Machine-learned estimates follow: all values approximate what the named method would give, and none is a calculation or measurement. Some random noise has been added.

Entry for substitutional Zn on the Si site at the interface that Si(001) forms with NbNi3 (remark: an idealized interface): surrogate r2SCAN interfacial segregation energy = -2.37 eV.
The best-site segregation energy (interface minus semiconductor interior) for one In atom in place of a host Ge atom placed at the TiAl (L10)-on-Ge(111) interface (remark: an idealized interface), according to surrogate r2SCAN, is -1.1 eV.
The surrogate r2SCAN prediction for the minimum segregation energy (interface minus semiconductor interior, at the most favourable site) of the Mg_Si substitutional defect at the interface of Si(001) with an overlayer of Ti (remark: an idealized interface) is -2.9 eV.
The table lists the surrogate r2SCAN segregation energy for one Zr atom in an interstitial position at the buried interface of Zn-covered SiGe(110) (remark: an idealized interface) as -2.91 eV.
When the Hf_i defect at the La (fcc)/SiGe(001) interface (remark: an idealized interface) is treated with surrogate r2SCAN, the energy of segregation (dopant at the optimal interface site minus dopant in the semiconductor) is -1.71 eV.
This section concerns the B interstitial at the plane of contact between Pd2Ga and Si(110) (remark: an idealized interface), whose dopant segregation energy in surrogate r2SCAN is -2.6 eV.
Method: surrogate r2SCAN; property: bulk-to-interface segregation energy; structure: interstitial Fe where C49-TiSi2 meets SiGe(110) (remark: an idealized interface); value: about -3.7 eV.
Within surrogate r2SCAN, the segregation energy (negative when the best interface site is more stable than a site inside the semiconductor) for an interstitial H atom at the Ge(001) face beneath a layer of SrSi (remark: an idealized interface) comes to about -1.7 eV.
At the surrogate r2SCAN level, the interface segregation energy (referenced to the dopant inside the semiconductor, negative if the best interface site attracts it) for the Ru interstitial at the plane of contact between ZrGe2 and Ge(001) (remark: an idealized interface) is -3.1 eV.
Q: What is the surrogate r2SCAN segregation energy per atom (most stable interface position minus a position inside the semiconductor) for a single B interstitial where Mo3Ge meets Si(111) (remark: an idealized interface)? A: -3.22 eV.
Surrogate r2SCAN puts the segregation energy (final minus initial energy as the dopant leaves the semiconductor interior for the best interface site) for an interstitial Mo atom at the interface of Pt on Si(001) (remark: an idealized interface) at -1.67 eV.
System: an interstitial Cu atom at an interface site in the W/Si(110) stack (remark: an idealized interface); functional: surrogate r2SCAN; best-site segregation energy (interface minus semiconductor interior): -1.38 eV.
If you need the interface segregation energy for N substituting for Si at an interface site in the PtGe (MnP type)/Si(001) stack (remark: an idealized interface), surrogate r2SCAN gives -2.22 eV.
Going by surrogate r2SCAN, the best-site segregation energy (interface minus semiconductor interior) for the Mo_i defect at the interface of Ge(110) with an overlayer of LaSi (FeB type) (remark: an idealized interface) should be -3.37 eV.
